ML-r2SCAN meta-GGA gives tetragonal SrIr2Si2 [I4/mcm, tetragonal] a mass-specific isochoric heat capacity at 298 K of 0.21 J/g·K.
ML-r²SCAN+U gives orthorhombic MgNi2O3 [Immm, orthorhombic] a mass-specific isochoric heat capacity at 298 K of 0.62 J/g·K.
ML-r²SCAN+rVV10 gives tetragonal Ag2GaAlTe4 [I-42m, tetragonal] a mass-specific isochoric heat capacity at 298 K of 0.23 J/g·K.
ML-r2SCAN meta-GGA predicts that Ti5SiSb2 [I4/mcm] has a mass-specific isochoric heat capacity at 298 K of 0.36 J/g·K.
ML-r2SCAN meta-GGA predicts that CsY5S8 [I-42m] has a mass-specific isochoric heat capacity at 298 K of 0.39 J/g·K.
ML-r2SCAN meta-GGA gives Ti2GaC [P63/mmc] a mass-specific isochoric heat capacity at 298 K of 0.44 J/g·K.
ML-r²SCAN+U gives rhombohedral SrCa3(TiO3)4 [R32, rhombohedral] a mass-specific isochoric heat capacity at 298 K of 0.67 J/g·K.
ML-r2SCAN meta-GGA gives rhombohedral Bi3InO6 [R-3, rhombohedral] a mass-specific isochoric heat capacity at 298 K of 0.25 J/g·K.
ML-r²SCAN+U gives monoclinic AgTiO2 [C2/c, monoclinic] a mass-specific isochoric heat capacity at 298 K of 0.43 J/g·K.
ML-r²SCAN+rVV10 predicts that orthorhombic Rb2NaAlAs2 [Ibam, orthorhombic] has a mass-specific isochoric heat capacity at 298 K of 0.38 J/g·K.
ML-r²SCAN+rVV10 gives tetragonal Ra2OTe [P4/nmm, tetragonal] a mass-specific isochoric heat capacity at 298 K of 0.17 J/g·K.
ML-r2SCAN meta-GGA predicts that orthorhombic LiLu4Si4Ag3O16 [Pnma, orthorhombic] has a mass-specific isochoric heat capacity at 298 K of 0.37 J/g·K.
ML-r2SCAN meta-GGA gives UNBr [P4/nmm] a mass-specific isochoric heat capacity at 298 K of 0.20 J/g·K.
ML-r²SCAN+rVV10 gives Ba2SiRh2Se6O [Pmmn] a mass-specific isochoric heat capacity at 298 K of 0.27 J/g·K.
ML-r2SCAN meta-GGA gives BaRuH6 [R-3] a mass-specific isochoric heat capacity at 298 K of 0.38 J/g·K.
ML-r²SCAN+U predicts that triclinic SrVMoO6 [P1, triclinic] has a mass-specific isochoric heat capacity at 298 K of 0.51 J/g·K.